Estimated by a model fitted to DFT

a PbI2 (0001) [P63mc]/Te2O5 (001) [P21] junction was studied in ML-r²SCAN+rVV10, where its work of separation equals 0.17 J/m².

R-3c Zr3O(0001) on Fm-3m NaBr(100) was studied in ML-r²SCAN+rVV10 (remark: this method failed a lab check: work of separation), where its work of separation equals 0.52 J/m².

Within ML-r²SCAN+rVV10, P4/mmm CoPt(001) on P4/nmm BaZrN2(001) (remark: this method failed a lab check: work of separation) is found to have a work of separation of 1.17 J/m².

a LaSb (100) [Fm-3m]/AgSbF6 (110) [Ia-3] junction was studied in ML-r²SCAN+rVV10 (remark: this method failed a lab check: work of separation), where its work of separation equals 0.77 J/m².

a ZrGe2 (010) [Cmcm]/TaO2 (110) [P42/mnm] junction was studied in ML-r²SCAN+rVV10, where its work of separation equals 1.91 J/m².

Within ML-r²SCAN+rVV10, an YSi2 (103) [I41/amd]/TiIr3 (100) [Pm-3m] junction is found to have a work of separation of 5.49 J/m².

an Au (100) [Fm-3m]/RuSe2 (100) [Pa-3] junction was studied in ML-r²SCAN+rVV10 (remark: this method failed a lab check: work of separation), where its work of separation equals 1.54 J/m².

Fm-3m Pt(111) on P4/mmm TaRu(101) was studied in ML-r²SCAN+rVV10, where its work of separation equals 5.58 J/m².

Within ML-r²SCAN+rVV10, a Mn2Au (001) [I4/mmm]/CaO (100) [Fm-3m] junction (remark: this method failed a lab check: work of separation) is found to have a work of separation of 2.02 J/m².

Ba (110) on B-terminated ScB2 (11−21) was studied in ML-r²SCAN+rVV10 (remark: this method has passed no lab check, and failed one on pairs that react), where its work of separation equals 2.31 J/m².

I4/mcm RbN3(112) on Pa-3 PtAs2(110) was studied in ML-r²SCAN+rVV10, where its work of separation equals 0.62 J/m².

Within ML-r²SCAN+rVV10, a Na (110) [Im-3m]/Nb3Ge (100) [Pm-3n] junction is found to have a work of separation of 1.24 J/m².

Within ML-r²SCAN+rVV10, a CuAl2 (101) [I4/mcm]/BiTi8O7 (010) [Cmmm] junction is found to have a work of separation of 1.6 J/m².

an YPt2 (111) [Fd-3m]/ThO2 (111) [Fm-3m] junction was studied in ML-r²SCAN+rVV10 (remark: this method failed a lab check: work of separation), where its work of separation equals 1.25 J/m².

a LaZn5 (0001) [P6/mmm]/LaNi2 (111) [Fd-3m] junction was studied in ML-r²SCAN+rVV10, where its work of separation equals 3.07 J/m².

Within ML-r²SCAN+rVV10, a SrPd2 (100) [Fd-3m]/Bi2SiO5 (100) [Cmc21] junction (remark: this method failed a lab check: work of separation) is found to have a work of separation of 2.49 J/m².

a Ti3AlN (110) [Pm-3m]/CrB (010) [Cmcm] junction was studied in ML-r²SCAN+rVV10, where its work of separation equals 5.76 J/m².

a CrB4 (101) [Pnnm]/LaRu2 (100) [Fd-3m] junction was studied in ML-r²SCAN+rVV10, where its work of separation equals 3.43 J/m².

F-43m AlP(111)A on R-3 BiI3(0001) was studied in ML-r²SCAN+rVV10, where its work of separation equals 0.39 J/m².

a RbTbS2 (10-14) [R-3m]/ZrS3 (001) [P21/m] junction was studied in ML-r²SCAN+rVV10, where its work of separation equals 0.29 J/m².

Within ML-r²SCAN+rVV10, Pm-3n W(111) on Fm-3m HfO2(111) (remark: this method failed a lab check: work of separation) is found to have a work of separation of 2.53 J/m².

Within ML-r²SCAN+rVV10, Na (110) on NiSi (111) (remark: this method has passed no lab check, and failed one on pairs that react) is found to have a work of separation of 1.46 J/m².

a CuS2 (100) [Pa-3]/KNbO3 (100) [Amm2] junction was studied in ML-r²SCAN+rVV10 (remark: this method failed a lab check: work of separation), where its work of separation equals 0.37 J/m².

Within ML-r²SCAN+rVV10, a MoP (10-11) [P-6m2]/TbMg (100) [Pm-3m] junction is found to have a work of separation of 3.35 J/m².

a CuTe (001) [Pmmn]/Ag2ZnSiS4 (010) [Pc] junction was studied in ML-r²SCAN+rVV10 (remark: this method failed a lab check: work of separation), where its work of separation equals 0.32 J/m².

a Cu2ZnGeTe4 (001) [I-4]/TbN (100) [Fm-3m] junction was studied in ML-r²SCAN+rVV10, where its work of separation equals 1.08 J/m².

Within ML-r²SCAN+rVV10, a PbS (111) [Fm-3m]/SrTa2O6 (101) [Pnma] junction is found to have a work of separation of 1 J/m².

a Sc3InN (100) [Pm-3m]/NbSi2 (10-10) [P6222] junction was studied in ML-r²SCAN+rVV10, where its work of separation equals 2.94 J/m².

Within ML-r²SCAN+rVV10, a KErS2 (10-14) [R-3m]/TlBr (110) [Pm-3m] junction is found to have a work of separation of 0.52 J/m².

an Y2C3 (110) [I-43d]/Ag2SeO4 (011) [Fddd] junction was studied in ML-r²SCAN+rVV10 (remark: this method failed a lab check: work of separation), where its work of separation equals 3.28 J/m².

Within ML-r²SCAN+rVV10, a HfN (100) [Fm-3m]/TaAs (103) [I41md] junction is found to have a work of separation of 2.14 J/m².

a Ta2Ni (110) [I4/mcm]/Lu (10-10) [P63/mmc] junction was studied in ML-r²SCAN+rVV10, where its work of separation equals 3.92 J/m².